According to ML-r²SCAN+U, Fe8Co3ZnO16 (Cm) has a conduction-band effective mass of 2.20 m_0.
At the ML-r²SCAN+rVV10 level, MgLaGeCl (R-3m) shows a conduction-band effective mass of 0.56 m_0.
At the ML-r2SCAN level, NaCuHfSe3 (Cmcm) shows a conduction-band effective mass of 0.66 m_0.
According to ML-r2SCAN, Ga2GeO5 (C2/m) has a conduction-band effective mass of 0.30 m_0.